{"formula": "CuPd₂Ba₂", "sg": "Immm", "xc": "ML-r²SCAN", "E_f [eV atom⁻¹]": -0.42}
{"formula": "Mg4HfN4", "sg": "P1", "xc": "ML-r²SCAN", "E_f [eV atom⁻¹]": -1.14}